formula; method; remark; work of separation [J/m²]
YCo5 (11-21) [P6/mmm] deposited on TiC (100) [Fm-3m]; ML-r²SCAN+rVV10; this method failed a lab check; 3.35
CuCl (110) [F-43m] deposited on Cu (110) [Fm-3m], fit 3; ML-r²SCAN+rVV10; this method failed a lab check; 1.35
TbN (100) [Fm-3m] deposited on CuBr (110) [F-43m]; ML-r²SCAN+rVV10; this method failed a lab check; 0.86
Fm-3m Ag(100) on P63/m Ti3Se4(10-10); ML-r²SCAN+rVV10; this method failed a lab check; 1.27
Ta2O5 (100) [C2/c] deposited on LaN (100) [Fm-3m]; ML-r²SCAN+rVV10; this method failed a lab check; 1.55
F-43m CuI(110) on R3m InSe(0001); ML-r²SCAN+rVV10; this method failed a lab check; 0.14
Fm-3m PbF2(111) on Fm-3m MgSe(100); ML-r²SCAN+rVV10; this method failed a lab check; 0.80
R-3 MgTiO3(0001) on P42/mnm SnO2(100); ML-r²SCAN+rVV10; this method failed a lab check; 0.57